crystal, functional, valence-band offset (YScO3 minus SrN2O6) [eV]
Pnma YScO3(001) on Pa-3 SrN2O6(110), ML-r²SCAN+rVV10 with HSE06 band edges, 2.29